Surrogate-model predictions

| compound | theory | remark | W_sep [J/m^2] |
|---|---|---|---|
| cubic PtP2(110)/orthorhombic Sb2Se3(100) junction | ML-estimated r²SCAN+rVV10 | - | 0.8 |
| D0a TaNi3(010)/L10 MnPt(110) junction | ML-estimated r²SCAN+rVV10 | - | 4.3 |
| P213 CoSi(100) on P63mc CdS(11-20) | ML-estimated r²SCAN+rVV10 | this method failed a lab check: work of separation | 1 |
| rhombohedral LiCoO2(0001)/rhombohedral RbTbSe2(10-14) junction | ML-estimated r²SCAN+rVV10 | - | 0.9 |
| Cu3Au(111) bonded to Sc-ended ScB2(0001) | ML-estimated r²SCAN+rVV10 | this method has passed no lab check, and failed one on pairs that react | 3.4 |
| hexagonal Ru(10-10)/bcc Ta(110) junction | ML-estimated r²SCAN+rVV10 | - | 6.3 |
| tetragonal TaO2(101)/trigonal AlPO4(0001) junction | ML-estimated r²SCAN+rVV10 | this method failed a lab check: work of separation | 2 |
| NiAl(110) bonded to BaO-ended BaSnO3(001) | ML-estimated r²SCAN+rVV10 | this method failed a lab check: a work of adhesion's change between two substrates | 0.9 |
| hexagonal Hf5Si3(0001)/tetragonal W2B(001) junction | ML-estimated r²SCAN+rVV10 | - | 4.7 |
| monoclinic TiO(20-1)/cubic TaC(100) junction | ML-estimated r²SCAN+rVV10 | - | 1.9 |
| monoclinic BiO2(100)/c-BN(110) junction | ML-estimated r²SCAN+rVV10 | - | 0.3 |
| orthorhombic LaYO3(001)/cubic RbCaF3(110) junction | ML-estimated r²SCAN+rVV10 | - | 1.7 |
| cubic LaSe(100)/cementite-type Cr3C(010) junction | ML-estimated r²SCAN+rVV10 | - | 2.7 |
| antiperovskite Ti3InN(100)/tetragonal Mo2B(211) junction | ML-estimated r²SCAN+rVV10 | - | 4.1 |
| trigonal Ta2C(01-11)/orthorhombic BaBr2(001) junction | ML-estimated r²SCAN+rVV10 | this method failed a lab check: work of separation | 0.7 |
| tetragonal ZrO2(100)/α-CdP2(100) junction | ML-estimated r²SCAN+rVV10 | - | 0.9 |
| hexagonal Mn5Ge3(10-10)/tetragonal AgInSe2(110) junction | ML-estimated r²SCAN+rVV10 | this method failed a lab check: work of separation | 1.1 |
| tetragonal Hf3Si2(100)/hexagonal LaCu2(0001) junction | ML-estimated r²SCAN+rVV10 | - | 3.6 |
| oP10-CrB4(100)/rhombohedral LiCoO2(0001) junction | ML-estimated r²SCAN+rVV10 | this method failed a lab check: work of separation | 2.3 |
| cubic Fe(110)/cubic Cu3NbS4(110) junction | ML-estimated r²SCAN+rVV10 | this method failed a lab check: work of separation | 1.4 |
| hexagonal NbSe2(0001)/tetragonal CuMnAs(100) junction | ML-estimated r²SCAN+rVV10 | - | 1.1 |
| tetragonal Ir3Si(110)/CsCl-type TlCl(100) junction | ML-estimated r²SCAN+rVV10 | this method failed a lab check: work of separation | 1.3 |
| TaN(10-11) [P-6m2]/rock-salt ThSe(100) junction | ML-estimated r²SCAN+rVV10 | - | 2.2 |
| orthorhombic Ir2Si(100)/cubic Ba3SnO(110) junction | ML-estimated r²SCAN+rVV10 | - | 2.2 |